Output of a DFT surrogate for possibly hypothetical materials.

NbCo2/4H-SiC (0001) Schottky contact by ML-r²SCAN with HSE06 band edges (remark: this method failed a lab check) → n-type Schottky barrier height 1.40 eV